Approximate values from a learned model for materials that may not exist

ML-r2SCAN predicts that glassy SiBON (25.4 at.% Si, 14.9 at.% B, 32.8 at.% O and 26.9 at.% N) (remark: a learned potential made the glass) has a dielectric constant κ (static) of 5.1.
ML-r2SCAN predicts that amorphous Si86Al14 oxynitride with 72% N (remark: a learned potential made the glass) has a dielectric constant κ (static) of 8.
ML-r2SCAN gives glassy Se-Te-La-Ge (30 at.% Te, 17 at.% La and 11 at.% Ge, balance Se) (remark: a learned potential made the glass) a dielectric constant κ (static) of 20.
ML-r2SCAN predicts that amorphous Hf42Al35C23 oxynitride with 50% N (remark: a learned potential made the glass) has a dielectric constant κ (static) of 16.
ML-r2SCAN predicts that glassy Te-Ge-S-Ga (20 at.% Ge, 12 at.% S and 10 at.% Ga, balance Te) (remark: a learned potential made the glass) has a dielectric constant κ (static) of 23.
ML-r2SCAN predicts that glassy silicon tantalum hafnium lutetium oxide (Ta/(Si+Ta+Hf+Lu) = 0.29, Hf/(Si+Ta+Hf+Lu) = 0.29, Lu/(Si+Ta+Hf+Lu) = 0.08) (remark: a learned potential made the glass) has a dielectric constant κ (static) of 11.
ML-r2SCAN gives glassy tungsten tantalum gallium oxide (Ta/(W+Ta+Ga) = 0.29, Ga/(W+Ta+Ga) = 0.27) (remark: a learned potential made the glass) a dielectric constant κ (static) of 11.
ML-r2SCAN gives glassy silicon indium germanium aluminum oxide (In/(Si+In+Ge+Al) = 0.32, Ge/(Si+In+Ge+Al) = 0.21, Al/(Si+In+Ge+Al) = 0.13) (remark: a learned potential made the glass) a dielectric constant κ (static) of 8.
ML-r2SCAN predicts that amorphous As42Ge5Se53 (remark: a learned potential made the glass) has a dielectric constant κ (static) of 11.
ML-r2SCAN predicts that glassy Si0.135B0.787C0.079:H (11 at.% H, mass density 2.343 g cm⁻³) (remark: a learned potential made the glass) has a dielectric constant κ (static) of 17.
ML-r2SCAN gives glassy tantalum zirconium titanium tungsten oxide (Zr/(Ta+Zr+Ti+W) = 0.16, Ti/(Ta+Zr+Ti+W) = 0.1, W/(Ta+Zr+Ti+W) = 0.09) (remark: a learned potential made the glass) a dielectric constant κ (static) of 19.
ML-r2SCAN predicts that glassy lanthanum titanium oxide (La0.92Ti0.08O1.54) (remark: a learned potential made the glass) has a dielectric constant κ (static) of 26.
ML-r2SCAN gives glassy aluminum magnesium silicon oxide (Mg/(Al+Mg+Si) = 0.23, Si/(Al+Mg+Si) = 0.13) (remark: a learned potential made the glass) a dielectric constant κ (static) of 8.
ML-r2SCAN gives glassy phosphorus titanium silicon oxide (Ti/(P+Ti+Si) = 0.27, Si/(P+Ti+Si) = 0.23) (remark: a learned potential made the glass) a dielectric constant κ (static) of 8.
ML-r2SCAN gives amorphous Co44Ba43Zr13 oxide (remark: a learned potential made the glass) a dielectric constant κ (static) of 14.
ML-r2SCAN predicts that glassy W-Te-Si (25 at.% Te and 22 at.% Si, balance W) (remark: a learned potential made the glass) has a dielectric constant κ (static) of 18.